Estimated by a model fitted to DFT

With ML-predicted HSE06, we obtain for the As_O substitutional defect as a nearest neighbour of the Y-on-Hf substitution in monoclinic HfO2 (remark: shallow levels aren't counted) a ε(+4/+2) − E_V of 1.94 eV.

With surrogate HSE06, we obtain for a V_Al vacancy paired with the aluminum vacancy in θ-Al2O3 [C2/m] (remark: shallow levels aren't counted) a location of ε(-2/-3) above the valence band edge of 2.31 eV.